Compound & Symmetry & System & Functional & Remark & Result \\
\hline
amorphous Ga11Te70Se19 & - & - & ML-r2SCAN+rVV10 & a learned potential made the glass & density 5.43 g/cm³ \\
amorphous In-W-Sn-O (cation ratio In:W:Sn = 47:28:25) & - & - & ML-DFT (r2SCAN) & a learned potential made the glass & static dielectric constant 14.9 \\
Mo$_3$W deposited on amorphous Al$_2$O$_3$ & - & - & ML-DFT (r2SCAN) & a learned potential made the glass; this method failed a lab check & effective work function 3.97 eV \\
Cs2HfBi2 & Ibam & - & ML-hybrid DFT (HSE06) & - & estimated band gap 0.74 eV \\
Ti2As2O7 & C2/m & (110) surface, from the bulk band edges & ML-r2SCAN+U & - & ionization potential 6.91 eV \\
amorphous Si$_{23}$Sr$_{19.6}$O$_{41.4}$N$_{16.1}$ & - & - & an ML model of a learned potential & - & density 3.63 g/cm³ \\
TiRaCa$_2$O$_5$ & Pnma & - & ML-hybrid DFT (HSE06) & - & estimated band gap 4.70 eV \\
SnNi$_9$ZnMg$_2$Sb & R3m & - & ML-DFT-PBEsol & - & shear modulus 61 GPa \\
amorphous W64Zr20Ge16 oxide & - & - & ML-r2SCAN+rVV10 & a learned potential made the glass & formation energy -2.40 eV/atom \\
junction between SrZrO$_3$ and SrZr$_{0.5}$Hf$_{0.5}$O$_3$ (substrate: SrTiO$_3$(001)) & - & - & an ML model of a dielectric-dependent hybrid+SOC & this method failed a lab check & electron barrier from the first layer into the second 0.20 eV \\
Rh$_2$RuLa$_4$ & C2/m & - & ML-DFT (r2SCAN) & - & bulk modulus 55 GPa \\
Bi3YTe6 & Ia-3 & Te migration by the interstitial mechanism, charge: -2, path: the easiest & ML-r2SCAN on a learned potential's paths & - & migration barrier 0.40 eV \\
In0.125Ga0.875As/In0.125Al0.0625Ga0.8125As on In0.375Al0.625As(001) & - & - & ML-HSE06+SOC & this method failed a lab check & hole barrier from the first layer into the second 0.03 eV \\
HgCuAgSbTe$_4$ & I-4 & (105) surface plane & ML-r2SCAN+rVV10 & - & surface energy 0.35 J/m² \\
Ir2Ti2Al3 & P6/mmm & - & ML-r2SCAN, quasi-harmonic to first order & - & mean linear thermal expansion at 300 K by r2SCAN 8.0 10⁻⁶/K \\
SnIn$_2$O$_4$ & Pnma & Ga replacing In & ML-DD-RSH-CAM & further charges may be stable & transition level above valence band (0/-1) 2.32 eV \\
BiNb3O9 & P21/m & (10-1) surface & ML-DFT (r2SCAN) & - & ionization potential 6.49 eV \\
amorphous Si95Co5 oxynitride with 20% N & - & - & ML-r2SCAN+rVV10 & a learned potential made the glass & density 2.51 g/cm³ \\
Ti(Ru) alloy at 550 K & - & - & ML-DFT (r2SCAN) & - & free energy of segregation to grain boundaries -0.54 eV \\
amorphous Mg-doped SiO$_2$ (18 cation % Mg) & - & - & ML-hybrid DFT (HSE06) & a learned potential made the glass & estimated gap with tail states 5.70 eV \\
AuCuTm & I4mm & - & ML-DFT-PBEsol & 4f levels left out & estimated band gap 0.00 eV \\
AgV$_3$As$_4$O$_{16}$ & P4/mmm & - & ML-r2SCAN+U & - & hole mass 14.0 m_e \\
BiSbS$_3$ homobilayer & - & - & ML-r2SCAN+rVV10 & this method failed a lab check & work of separation 0.276 J/m² \\
Sn$_2$Be$_2$As$_3$P & C2 & temp. 300 K & ML-r2SCAN+rVV10 & - & isotopically pure lattice thermal conductivity 26.9 W/(m K) \\